1. RbLaO₂ (R3̄m): ML-r²SCAN highest Γ-point LO phonon wavenumber 465 cm⁻¹
2. Rb₇ScTe₁₇ (I4cm): ML-r²SCAN+rVV10 F_vib(298 K) -80 meV/atom